Predictions of a model fitted to DFT (not simulated directly).

According to ML-DFT-r2SCAN, ZrNbAsPPt2 (Cmcm, no. 63) has a Poisson ratio of 0.360.
At the ML-r²SCAN+rVV10 level, Cu2Hg7P8I6 (Pca21) shows a Poisson ratio of 0.313.
At the ML-DFT-r2SCAN level, Be12Nb (I4/mmm, no. 139) shows a Poisson ratio of 0.112.
According to ML-DFT-r2SCAN, RhU3ScSe2S (C2/m, no. 12) has a Poisson ratio of 0.285.
At the ML-DFT-r2SCAN level, SrMg3SiAs4 (Cm) shows a Poisson ratio of 0.259.
At the ML-r²SCAN+rVV10 level, Cu2Ca9Ge6Te16As2 (Pnma, no. 62) shows a Poisson ratio of 0.255.
At the ML-DFT-r2SCAN level, ScCs2P3O10 (P21/c, no. 14) shows a Poisson ratio of 0.246.
At the ML-DFT-r2SCAN level, AlNaP2O7 (P-1, no. 2) shows a Poisson ratio of 0.227.
At the ML-DFT-r2SCAN level, YH3 (P63cm) shows a Poisson ratio of 0.211.
According to ML-DFT-r2SCAN, BaRhBe2 (Cmcm) has a Poisson ratio of 0.292.
At the ML-DFT-r2SCAN level, Au5Y4La (P4/mmm, no. 123) shows a Poisson ratio of 0.344.
At the ML-DFT-r2SCAN level, AlCu2Sr (R-3m, no. 166) shows a Poisson ratio of 0.288.